Approximate values: calculated results with some random noise added.

For P-4m2 CdZnTe2(100) [zincblende (110)] on F-43m BP(110), approximate r²SCAN+rVV10 with HSE06 band edges gives the ΔE$_c$ (CdZnTe$_2$ relative to BP) as -0.7 eV.
The ΔE$_c$ (In$_{0.4375}$Al$_{0.5625}$As$_{0.375}$P$_{0.625}$ relative to In$_{0.6875}$Al$_{0.3125}$As) for an Al$_{0.3125}$In$_{0.6875}$As/In$_{0.4375}$Al$_{0.5625}$As$_{0.375}$P$_{0.625}$ heterostructure grown on AlP$_{0.4375}$Sb$_{0.5625}$(001), according to approximate HSE06+SOC, is 0.50 eV.
Within approximate r²SCAN+rVV10 with HSE06 band edges, the ΔE$_v$ (MgPSe$_3$ relative to phosphorene) for a bilayer with phosphorene on top of MgPSe$_3$ (remark: this method failed a lab check: barrier for holes) comes to -1.36 eV.
[approximate DFT-HSE06] The segregation energy E$_{seg}$ from the InP interior for substitutional Cd on the Ga or In site at the In$_{0.5}$Ga$_{0.5}$As/InP(001) heterointerface (areal density 1.43 × 10¹⁴ cm⁻²) is about -0.3 eV.
